Rough figures, taken from calculations and perturbed at random.

The approximate HSE06 + spin-orbit coupling value of the VBO (Zn0.125Cd0.875Se0.875Te0.125 − In0.1875Al0.8125P0.0625Sb0.9375) for Zn0.125Cd0.875Se0.875Te0.125/In0.1875Al0.8125P0.0625Sb0.9375 on GaSb(110) is -1.2 eV.
Result for the interface of KNbxSb1−xO3 (x = 0.25) with YxBi1−xScO3 (x = 0.5), (001) orientation, at the in-plane lattice constant of KNb0.25Sb0.75O3, approximate dielectric-dependent hybrid + spin-orbit coupling level, VBO (KNb0.25Sb0.75O3 − Y0.5Bi0.5ScO3): -1.3 eV.
The approximate HSE06 + spin-orbit coupling data give the VBO (GaAs0.4375P0.125Sb0.4375 − InP) for GaAs0.4375P0.125Sb0.4375/InP on InP(001) as about 0.81 eV.
Entry for the interface of Ge with Zn0.1875Mg0.8125S0.9375Te0.0625, (110) orientation, at the in-plane lattice constant of GaAs: approximate HSE06 + spin-orbit coupling VBO (Ge − Zn0.1875Mg0.8125S0.9375Te0.0625) = 2.6 eV.
Question: For ZnS0.75Se0.25/ZnS on ZnS(001), what is the VBO (ZnS0.75Se0.25 − ZnS) in approximate HSE06 + spin-orbit coupling? Answer: 0.25 eV.
We report the approximate HSE06 + spin-orbit coupling VBO (GaAs − In0.75Ga0.25P) for the interface of GaAs with InxGa1−xP (x = 0.75), (001) orientation, at the in-plane lattice constant of GaAs as about 0.56 eV.
In the case of the interface of InAs0.5P0.25Sb0.25 with In0.8125Al0.1875P0.5625Sb0.4375, (001) orientation, at the in-plane lattice constant of InAs, the VBO (InAs0.5P0.25Sb0.25 − In0.8125Al0.1875P0.5625Sb0.4375) from approximate HSE06 + spin-orbit coupling is 0.1 eV.
Next is the interface of AlxGa1−xSb (x = 0.6875) with AlxGa1−xSb (x = 0.0625), (001) orientation, at the in-plane lattice constant of In0.0625Ga0.9375Sb, where approximate HSE06 + spin-orbit coupling puts the VBO (Al0.6875Ga0.3125Sb − Al0.0625Ga0.9375Sb) at about -0.3 eV.
For the interface of InxAl1−xAs (x = 0.75) with In0.625Al0.25Ga0.125As0.8125P0.1875, (001) orientation, at the in-plane lattice constant of InP, the VBO (In0.75Al0.25As − In0.625Al0.25Ga0.125As0.8125P0.1875) at the approximate HSE06 + spin-orbit coupling level of theory is about 0.2 eV.
In the approximate HSE06 + spin-orbit coupling description of the interface of InxGa1−xAs (x = 0.6875) with InxGa1−xAs (x = 0.5), (001) orientation, at the in-plane lattice constant of AlAs0.5625Sb0.4375, the VBO (In0.6875Ga0.3125As − In0.5Ga0.5As) is -0.02 eV.
In the approximate dielectric-dependent hybrid + spin-orbit coupling description of the interface of LaLuO3 with LaScO3, (001) orientation, at the in-plane lattice constant of BaSnO3, the VBO (LaLuO3 − LaScO3) is about 0.26 eV.
Note that the approximate dielectric-dependent hybrid + spin-orbit coupling VBO (PbZr0.75Ti0.25O3 − YSc0.75Lu0.25O3) for the interface of PbZrxTi1−xO3 (x = 0.75) with YScxLu1−xO3 (x = 0.75), (001) orientation, at the in-plane lattice constant of CaZr0.25Hf0.75O3 is about 0.77 eV.
